Machine-learning estimates, not calculations

ML-estimated r2SCAN predicts that diffusing Ga interstitials in the +3 charge state in ZnS (zinc-blende) has a migration barrier of 1.36 eV. ML-HSE06 predicts that a single Se atom replacing O immediately neighbouring N substituting for O in hexagonal La2O3 [P-3m1] has a pair binding energy (N_O(+2) + Se_O(+2) → N_O–Se_O(+4)) of 1.2 eV. estimated HSE06 gives one P atom in place of a host O atom paired with C on the O sublattice at nearest-neighbour distance in cubic CeO2 an association energy for C_O(+2) + P_O(-1) → C_O–P_O(+1) of 2.4 eV. ML-HSE06 gives Cu on Zn's site next to P on O's site in zincite (ZnO) a binding energy (attraction positive) for Cu_Zn(0) + P_O(0) → Cu_Zn–P_O(0) of 0.89 eV. ML-DFT-HSE06 predicts that the complex formed by a vanadium interstitial and a substitutional Sb impurity in diamond cubic Si (remark: shallow levels aren't counted) has a transition level ε(0/+) measured from the VBM of 0.95 eV. ML-HSE06 gives yttrium in place of one silicon atom paired with an extra, interstitial oxygen atom in β-Si3N4 a binding energy (positive if they attract) (Y_Si(-1) + O_i(-1) → Y_Si–O_i(-2)) of 0.21 eV. estimated HSE06 gives a complex of a single O atom replacing N and substitutional Cl on the N site at nearest-neighbour separation in wurtzite GaN a pair binding energy (Cl_N(+2) + O_N(+1) → Cl_N–O_N(+3)) of -0.82 eV. ML-predicted r2SCAN gives the interstitial Cd atom [+1] in hafnon, HfSiO4 a long-range migration barrier of 0.16 eV. surrogate r2SCAN gives the interstitial N atom in charge state +1 in orthorhombic YF3 a hopping barrier for long-range diffusion of 0.96 eV. ML-r2SCAN predicts that mobile interstitial Cl in charge state +3 in Sc2O3 [Ia-3] (bixbyite) has an activation energy for migration of 2 eV. ML-estimated HSE06 predicts that Ta_int in charge state 0 in GaP [F-43m] (zinc-blende) has a migration enthalpy of 1.65 eV. ML-predicted HSE06 gives a complex of an extra, interstitial Fe atom and a N interstitial in zinc-blende GaAs a neutral binding energy of 1.11 eV. surrogate HSE06 predicts that Al(i), q = +1 in GeO2 [P42/mnm] (rutile) has a migration barrier of 1.55 eV. ML-predicted HSE06 gives the B_Ga substitutional defect with a single Ga atom replacing Zn as its nearest neighbour in crystalline InGaZnO4, with Ga and Zn ordered in rows a binding energy for E_F pinned at the valence band's top of -0.12 eV. ML-HSE06 gives the 1NN complex of Ca on the Al sublattice with Mg substituting for Al in zinc-blende AlAs (remark: shallow levels aren't counted) a transition level above valence band (-1/-2) of 0.7 eV. ML-estimated r2SCAN predicts that As_Ni–V_Ni pair in Ni [Fm-3m] (fcc) has a hopping barrier for long-range diffusion of 1.23 eV. estimated HSE06 predicts that a nearest-neighbor pair of H substituting for Si and Br replacing a C atom in 4H-SiC has a binding energy (positive if they attract) (Br_C(+1) + H_Si(-3) → Br_C–H_Si(-2)) of 4.4 eV. estimated HSE06 gives the Be_Ga-Nb_Ga complex in In0.5Ga0.5As, with In and Ga in alternate (001) planes (the real alloy is mostly random) (remark: shallow levels aren't counted) a (+1/-1) level measured from the valence band maximum of 0.57 eV. estimated r2SCAN gives Ni atom at an interstitial site, q = 0 in rhombohedral LaAlO3 a migration enthalpy of 1.27 eV. ML-estimated HSE06 gives B migration by the interstitial mechanism in Ga2O3 [C2/m] (β-phase, charge +1) a migration barrier of 1.44 eV. ML-HSE06 gives one Sn atom in place of a host Al atom in the first coordination shell of substitutional F on the O site in θ-Al2O3 (remark: shallow levels aren't counted) a (0/-2) level measured from the valence band maximum of 6.15 eV. ML-r2SCAN gives the Zr_Y-V_Y pair carrying total charge -2 in YOF [R-3m] (rhombohedral) a migration energy of 3.3 eV. ML-HSE06 predicts that an interstitial Co atom adjacent to one Se atom in place of a host O atom in monoclinic HfO2 has a fixed-charge binding energy (q = +8) of -2.16 eV. surrogate HSE06 predicts that Hf on Al's site next to W on Al's site in wurtzite AlN has a binding energy (attraction positive) for Hf_Al(0) + W_Al(-1) → Hf_Al–W_Al(-1) of 1.44 eV. surrogate HSE06 predicts that a nearest-neighbor pair of a lithium interstitial and an extra, interstitial lithium atom in alpha-quartz SiO2 [P3221] has a binding energy for Li_i(-1) + Li_i(+1) → Li_i–Li_i(0) of 2.42 eV. ML-estimated HSE06 predicts that Lu on Cu's site next to interstitial F in cuprite Cu2O has a binding energy, neutral complex from neutral partners of 2.43 eV. ML-predicted HSE06 predicts that the N interstitial directly beside As substituting for O in bixbyite In2O3 has a neutral complex dissociation energy of 1.02 eV. ML-predicted HSE06 predicts that the nearest-neighbour configuration of P substituting for Mo and a single Re atom replacing Mo in 2H-MoS2 has a binding energy (positive if they attract) (P_Mo(-1) + Re_Mo(0) → P_Mo–Re_Mo(-1)) of -0.02 eV. ML-predicted HSE06 gives interstitially diffusing As [-1] in LiTaO3 [R3c] (rhombohedral) a kinetic barrier to long-range diffusion of 0.75 eV. estimated r2SCAN predicts that Ni(i) [+1] in GaSb (zinc-blende) has an energy barrier for diffusion (excluding formation) of 0.24 eV. surrogate HSE06 predicts that a nearest-neighbor pair of Nb at a Ti site and C replacing a Ti atom in anatase TiO2 (remark: shallow levels aren't counted) has a E_C − ε(+2/+1) of 2.99 eV. estimated r2SCAN predicts that Mn in interstitial configuration in the 0 charge state in orthorhombic Si2N2O has a migration barrier of 0.43 eV.